Calculated results with some random noise added

formula, symmetry, case, theory, remark, result
monoclinic HfO2, P21/c, Sc_Hf-Ti_Hf complex, approximate HSE06, the host may rearrange around Sc_Hf–Ti_Hf(+1), location of ε(+2/+1) above the valence band edge 0 eV
HfZrO4, Pc, "complex of substitutional scandium on the hafnium sublattice and the oxygen vacancy, an ordered alloy", approximate HSE06, -, energy released by the reaction Sc_Hf(-1) + v_O(0) → Sc_Hf–v_O(-1) -0.11 eV
SiC, P63mc, "interstitial indium diffusion, 4H, charge +1", approximate r2SCAN, -, migration energy (within the (0 0 1) plane) 3.84 eV
Al2O3, R-3c, "-2 state of C interstitial, corundum", approximate HSE06, -, energy barrier for diffusion (excluding formation) (in all three dimensions) 1.81 eV
alpha-quartz SiO2, -, complex of an empty Si lattice site and interstitial Li at nearest-neighbour separation, approximate HSE06, the host may rearrange around v_Si–Li_i(0), binding energy of the neutral pair 5.8 eV